ML-DFT-r2SCAN predicts that niobium sesquioxide (Nb₂O₃) [Pbcn, #60] has a bulk modulus B of 231 GPa.
ML-DFT-r2SCAN predicts that SnTaO [P4/nmm] has an electron-phonon resistivity at 300 K of 24.2 micro-ohm cm.
ML-DFT-r2SCAN predicts that amorphous Zn45Sb32Si13Mo10 oxide (remark: a learned potential made the glass) has an ε_s of 12.6.
ML-HSE06 on a learned potential's paths gives Ba hopping between interstitial positions in Ba₄Zr₃RuO₁₂ [I4mm, #107] (ion charge: 2, path: the easiest) a migration energy of 0.45 eV.
ML-DFT-r2SCAN gives Y₁₃Si₃GeSe₉N₂ [R3, #146] a plasma frequency of 2.14 eV.
an ML model of a dielectric-dependent hybrid with spin–orbit coupling gives SrTiO₃/BaₓCa₁₋ₓHfO₃ (x = 0.5), pseudomorphic on KTa₀.₅Nb₀.₅O₃(001) (remark: this method failed a lab check) an electron barrier from the first layer into the second layer of 1.93 eV.
ML-DFT-r2SCAN predicts that Ca₂BN₂Br [R3̄m, #166] has an electron band mass of 0.46 m_e.
ML-r2SCAN+rVV10 gives non-crystalline Al₂O₃–HfO₂ (81.8 mol% Al₂O₃, 18.2 mol% HfO₂) (remark: a learned potential made the glass) a ΔE_form of -3.29 eV atom⁻¹.
ML-DFT-r2SCAN predicts that amorphous Al52Si33Y15 oxynitride with 25% N (remark: a learned potential made the glass) has an estimated band gap (tail states included) of 3.50 eV.
ML-r2SCAN+rVV10 gives CdHgTe₂ (112̄0) [R3m, #160] an E_vac − E_VBM of 5.30 eV.
ML-r2SCAN+rVV10 predicts that Ba2MgHfS5 [Cmc21] (at 300 K) has an isotopically pure lattice thermal conductivity of 1.77 W/mK.
an ML model of a dielectric-dependent hybrid with spin–orbit coupling gives β-Al₀.₇₅In₀.₅Ga₀.₇₅O₃/β-(AlₓGa₁₋ₓ)₂O₃ (x = 0.125), pseudomorphic on β-Al₀.₂₅Ga₁.₇₅O₃(2̄01) (remark: this method failed a lab check) an electron barrier from the first layer into the second layer of 0.02 eV.